Predictions of a model fitted to DFT

Within ML-DFT (r2SCAN), La4AgMo6W2C5 [I4/mmm] is found to have a reflectance at a wavelength of 450 nm of 48.2 %.